compound & symmetry & theory & imaginary dielectric function ε2 (interband only) at 3 eV \\
\hline
orthorhombic barium indium gallium germanide BaIn₂GaGe & #44 & ML-DFT-r2SCAN & 17.0 \\
monoclinic HoAl₂B₄C₁₄ & #13 & ML-DFT-r2SCAN & 2.80 \\
trigonal Ba₂Zr₃V₂Zn₃Pt₂ & #162 & ML-DFT-r2SCAN & 11.9 \\
Y6ScMg5 & Pma2 & ML-DFT-r2SCAN & 9.1 \\
Ni12CuO5 & Immm & ML-DFT-r2SCAN & 9.9 \\
cubic Ta-Nb-Ni compound Ta₃NbNi₂ & #227 & ML-DFT-r2SCAN & 18.5 \\
orthorhombic iridium hafnium silicide Ir₂HfSi & #63 & ML-DFT-r2SCAN & 16.8 \\
monoclinic Mg₁₆Ni₂IrPt₂Rh & #12 & ML-DFT-r2SCAN & 10.3 \\